Learned estimates of DFT results for real and hypothetical materials

a-B₀.₅P₀.₅O₁.₄₅N₀.₃₆/InGaAs₂ by ML-r2SCAN with hybrid band edges (remark: a learned potential made the glass; this method failed a lab check) -> conduction-band offset ΔE_c (B₀.₅P₀.₅O₁.₄₅N₀.₃₆ relative to InGaAs₂) 4.86 eV
Ir₃Ga₂In₂ (P1, triclinic) by ML-r²SCAN -> incompressibility 151 GPa
Ag₃PF₆ (001) (C2/m, monoclinic), from the bulk band edges by ML-r²SCAN -> IP 6.07 eV
Cr(110)/TaON(111̄) contact by ML-r2SCAN+rVV10 with HSE06 band edges (remark: this method failed a lab check) -> Schottky barrier Φ_n 0.40 eV